Surrogate-model predictions for materials that may not exist:

- In0.5Ga0.5Sb/In0.0625Al0.625Ga0.3125Sb on InP(001): ML-HSE06 + spin-orbit coupling (remark: this method failed a lab check) valence-band edge of In0.5Ga0.5Sb above that of In0.0625Al0.625Ga0.3125Sb 0.41 eV
- SnAg2Te2S (Cmc2_1, No. 36): ML-r2SCAN+rVV10, without spin-orbit coupling, over all directions average electron effective mass 0.086 mₑ
- C18H16ClNO (P1): ML-r2SCAN+rVV10 hole mass 10.4 mₑ
- amorphous Mg19Si17.6Sr7.5O44.2N11.7: ML-r²SCAN (remark: a learned potential made the glass) energy of formation -2.59 eV atom⁻¹
- Au4SrTe (F-43m, No. 216): ML-r²SCAN Drude plasma frequency 1.71 eV
- Hf3O3N2 (Cm), Mo on Hf's site: ML-r2SCAN with HSE06 band edges (remark: further charges may be stable) acceptor ionization energy (0/−) 3.08 eV
- amorphous In-Al-Zn-O (cation ratio In:Al:Zn = 63:31:6): ML-r²SCAN (remark: a learned potential made the glass) total dielectric constant (electronic + ionic) 13.7
- amorphous Zn-Zr-O (cation ratio Zn:Zr = 51:49): ML-r²SCAN (remark: a learned potential made the glass) total dielectric constant (electronic + ionic) 19.6